Estimated by a model fitted to DFT

monoclinic hafnia (space group #14), defect pair of a Cu interstitial and a substitutional Fe impurity at the Hf site | ML-estimated HSE06 hybrid DFT | binding energy of the complex (Fe_Hf′ + Cuᵢ•• → (Fe_Hf–Cuᵢ)•, isolated defects minus complex): 1.2 eV
4H-SiC (space group P63mc), Ge on C's site next to interstitial C | ML-predicted HSE06 hybrid DFT (remark: shallow levels aren't counted) | transition level ε(+4/+3) measured from the VBM: 0.1 eV